# Machine-learning estimates for possibly hypothetical materials (not first-principles results)

Q: What does ML-DFT-r2SCAN give for an Y3Mo/a-Al2O3 gate stack (remark: a learned potential made the glass)?
A: The unrelaxed work of separation is 3.6 J m-2.

Task: estimate the ML-HSE06+SOC result for InGaAs (In content 50%)/SiGe (Ge content 81.25%) on a (001) GaAs0.25P0.75 substrate (remark: this method failed a lab check).
Answer: band offset VBM(In0.5Ga0.5As) − VBM(Si0.1875Ge0.8125) -0.2 eV

Task: estimate the ML-HSE06+SOC result for AlP/SiGe (Ge content 71.875%) on a (001) Ge substrate (remark: this method failed a lab check).
Answer: band offset VBM(AlP) − VBM(Si0.28125Ge0.71875) -1.2 eV

Task: estimate the ML-DFT-r2SCAN result for amorphous SiO2/HfO2 with an oxide layer of 50% Ge and 50% Sn (remark: a learned potential made the glass; this method failed a lab check; the HfO2 is largely crystalline).
Answer: shift in threshold voltage -0.06 V

Q: What does ML-DFT-r2SCAN give for the (1 0 0) surface of TiMgSr3O12 [Fdd2, #43]?
A: The ionization potential (IP) is 4.9 eV.

Q: What does ML-DFT-r2SCAN give for PdSeS [P212121, #19]?
A: The rigidity modulus is 19 GPa.

Task: estimate the ML-DFT-r2SCAN result for rhodium dissolved at low concentration in osmium [Im-3m, #229].
Answer: heat of solution with respect to the pure elemental solute 0.2 eV

Task: estimate the ML-DFT-r2SCAN result for KGaOF2 [P21/c].
Answer: effective mass of electrons 0.5 m₀